crystal  symmetry  case  theory  remark  result
amorphous Te70La30 oxide  -  -  an ML model of a learned potential  -  mass density 5.01 g/cc
triclinic Nb3Ti8SbO26  P1, no. 1  -  ML-HSE06  -  predicted energy gap 3.67 eV
cubic GaOsNbMg  F-43m, no. 216  -  ML-HSE06  -  predicted energy gap 0.76 eV
monoclinic Tl3Cs2Cl5  C2/m, no. 12  -  ML-r²SCAN+rVV10  -  effective mass of holes 2.49 mₑ
monoclinic Pt3Nd  Pm, no. 6  -  ML-r2SCAN  -  bulk modulus 169 GPa
RbAg2ReBr8  P-1  -  ML-r²SCAN+rVV10  -  predicted energy gap 0.00 eV
trigonal ZnTe  P3_221, no. 154  (11-20)-oriented surface, from the bulk band edges  ML-r²SCAN+rVV10  -  IP 5.19 eV
rhombohedral ordered Ba2SbI0.5Br0.5  R-3m, no. 166  -  ML-HSE06  -  predicted energy gap 1.41 eV
ZnHI  Aem2  -  ML-HSE06 with spin-orbit coupling  -  predicted energy gap 3.86 eV
trigonal W3CoIn3Cr2O18  P-31c, no. 163  T = 300 K  ML-r²SCAN+U  -  lattice thermal conductivity without isotope scattering 6.8 W/mK
orthorhombic Sn4NiCa3C2  Ibam, no. 72  -  ML-HSE06  -  predicted energy gap 0.00 eV
interface between ZrCu5 and ZnTe(110)  -  -  ML-r2SCAN  -  interface energy E_int 0.64 J/m2
monoclinic Ag12Au11ReTi6Sc6  Pm, no. 6  (100)-oriented surface  ML-RPBE  -  hydrogen adsorption energy calculated with the RPBE functional -0.22 eV
amorphous As69Y31 oxynitride with 28% N  -  -  ML-r2SCAN  a learned potential made the glass  predicted band gap (tail states included) 2.80 eV
monoclinic In2FeMnO6  Pc, no. 7  -  ML-HSE06  -  electronic dielectric constant 5.11
trigonal Nb2YRb2CsO8  P-3, no. 147  (0001)-oriented surface  ML-r2SCAN  -  specific surface energy 0.32 J/m2